Machine-learning estimates, not calculations

formula & space group & case & theory & remark & result \\
\hline
cubic diamond (C) & - & complex of substitutional bismuth and interstitial hydrogen & surrogate HSE06 & shallow levels aren't counted & (1+/2+) charge transition level above the VBM 1.13 eV \\
wurtzite AlN & P63mc & Fe on Al's site next to Re on Al's site & estimated HSE06 & shallow levels aren't counted & (2−/1−) charge transition level above the VBM 5.07 eV \\
cubic Y2O3 & Ia-3 & complex of a fluorine atom occupying an oxygen lattice site and interstitial chlorine & ML-predicted HSE06 & shallow levels aren't counted & (2−/0) charge transition level above the VBM 5.32 eV \\
β-Si3N4 & - & complex of a carbon atom occupying a nitrogen lattice site and interstitial potassium & ML-predicted HSE06 & shallow levels aren't counted & (1+/2+) charge transition level above the VBM 0.45 eV \\